{"formula": "AgPAl", "sg": "P3m1", "xc": "ML-r²SCAN", "reflectivity at 633 nm [%]": 33.5}
{"formula": "La2ScInGa4H4", "sg": "R3m", "xc": "ML-r²SCAN", "optical absorption per unit volume of a small spherical particle in water between 700 and 1350 nm [μm²/μm³]": 4.05}
{"formula": "Ba21Ra3In8N24", "sg": "P63/m", "xc": "ML-r²SCAN", "Young modulus [GPa]": 58}
{"formula": "FeP3O8", "sg": "C2/m", "xc": "ML-r2SCAN with spin–orbit coupling", "hole-band spin splitting [meV]": 0.00}